* CoFe₂₁Al₈Nb (Cmmm, no. 65): ML-DFT (r2SCAN) T_lum (film thickness 10 nm) 23 %
* ZnAu₄Pd (C2/m, no. 12): ML-DFT (r2SCAN) T_lum (film thickness 10 nm) 36 %
* CaY4Se5 (I4/m): ML-r2SCAN+rVV10 T_lum (film thickness 10 nm) 83 %
* IrCa₂Ge₂ (C2/m, no. 12): ML-DFT (r2SCAN) T_lum (film thickness 10 nm) 33 %
* W₂Zn₂BaO (P4/mmm, no. 123): ML-r2SCAN+rVV10 T_lum (film thickness 10 nm) 25 %
* Rh₄RuSn₄Fe₄Nb₃ (Amm2, no. 38): ML-DFT (r2SCAN) T_lum (film thickness 10 nm) 17 %
* Au₂PtNi₃ (P4/mmm, no. 123): ML-DFT (r2SCAN) T_lum (film thickness 10 nm) 26 %
* ZnRu₅Ta₄ (P4/mmm, no. 123): ML-DFT (r2SCAN) T_lum (film thickness 10 nm) 17 %
* Zr₂ScB₃W₃ (Fmmm, no. 69): ML-DFT (r2SCAN) T_lum (film thickness 10 nm) 21 %
* ZnMg₃Ti (P6₃/mmc, no. 194): ML-DFT (r2SCAN) T_lum (film thickness 10 nm) 23 %
* Al₅MnY (P4/mmm, no. 123): ML-DFT (r2SCAN) T_lum (film thickness 10 nm) 20 %
* Ag₅SeS₆ (C2/m, no. 12): ML-DFT (r2SCAN) T_lum (film thickness 10 nm) 51 %
* VHfS (P3m1, no. 156): ML-DFT (r2SCAN) T_lum (film thickness 10 nm) 22 %
* VTaZr₂N₄ (P2/m, no. 10): ML-DFT (r2SCAN) T_lum (film thickness 10 nm) 35 %
* Re₃As₄ (C2/m, no. 12): ML-DFT (r2SCAN) T_lum (film thickness 10 nm) 26 %
* SnAl₃Mg₂Sr₃Ba (Imma, no. 74): ML-DFT (r2SCAN) T_lum (film thickness 10 nm) 25 %
* NbTi₉Sc₁₁C₂N₁₂ (Amm2, no. 38): ML-DFT (r2SCAN) T_lum (film thickness 10 nm) 39 %
* GaZn₄Pt₃La₂ (P4̄m2, no. 115): ML-DFT (r2SCAN) T_lum (film thickness 10 nm) 32 %
* TaAs₂Se₆ (R3, no. 146): ML-r2SCAN+rVV10 T_lum (film thickness 10 nm) 39 %
* Er₃YNa₃Ge₄ (P6̄2m, no. 189): ML-DFT (r2SCAN) T_lum (film thickness 10 nm) 27 %
* SnZnSr₃ (Cmcm, no. 63): ML-r2SCAN+rVV10 T_lum (film thickness 10 nm) 38 %
* Ce₈Zn₆Si₂Ir₃Pt (C2/m, no. 12): ML-DFT (r2SCAN) T_lum (film thickness 10 nm) 25 %
* Nb3V3ZnIn (Pm): ML-DFT (r2SCAN) T_lum (film thickness 10 nm) 17 %
* Co₃Ta₂ (Fdd2, no. 43): ML-DFT (r2SCAN) T_lum (film thickness 10 nm) 15 %